Task: estimate the ML-DFT-r2SCAN result for PtGe4 (P4/nbm).
Answer: free-carrier plasma frequency 5.32 eV

Task: estimate the ML-DFT-r2SCAN result for Na3Cd2SbO6(11-1) (C2/c).
Answer: ionization potential (IP) 4.82 eV